## Ir(001)/Ta2O5(100)
ML-r2SCAN+rVV10 with HSE06 band edges results
n-SBH: 1.53 eV

## Cu(111) on ZrO2(111) (baddeleyite structure)
ML-r2SCAN+rVV10 with HSE06 band edges results
n-SBH: 1.37 eV

## Mg(0001)/BaF2(110)
ML-r2SCAN+rVV10 with HSE06 band edges results
n-SBH: 2.30 eV

## Hf(0001)/LaOBr(001)
ML-r2SCAN+rVV10 with HSE06 band edges results
n-SBH: 1.06 eV